Surrogate-model predictions

Compound	Theory	Remark	Interface separation energy [J/m^2]
Hf3Si2(100) [P4/mbm] on top of SrCl2(110) [Fm-3m]	surrogate r2SCAN+rVV10	this method failed a lab check: work of separation	1
Cr3Si(110) [Pm-3n] on top of Cu3Au(100) [Pm-3m]	surrogate r2SCAN+rVV10	-	4.19